Values estimated by a neural network for real and hypothetical materials (not simulated directly).

Formula  Space group  Theory  Interband imaginary permittivity ε″ at 1 eV
Rh7Pt7Sn7Ti14Li  P4/mmm  ML-r2SCAN  32.4
BiCe4S2  Cmcm  ML-r2SCAN  25.1
Sc2Y6Ca6P5Se2S3  C2  ML-r2SCAN  10.3
Ir3Fe3Mo2  P-6m2  ML-r2SCAN  51.2